Machine-learning estimates, not calculations

[surrogate HSE] gallium monoarsenide, complex formed by Ag incorporated on the Ga sublattice and Sn incorporated on the Ga sublattice (remark: shallow levels aren't counted): transition level above valence band (+1/0) = 0 eV
[ML-estimated HSE] 4H-carborundum, complex formed by Al incorporated on the Si sublattice and Y incorporated on the Si sublattice (remark: shallow levels aren't counted): transition level above valence band (+1/0) = 0 eV